crystal, symmetry, case, method, result
Mg(HSO4)2, P21/c, -, ML-r2SCAN, formation energy -1.65 eV/atom
WRe3N6, P63/mcm, (0001) face, ML-r2SCAN, work function 4.61 eV